Crystal	Symmetry	Method	Drude plasma energy ħΩ_p [eV]
monoclinic TaCoRhPd	Pm	ML-r2SCAN	2.64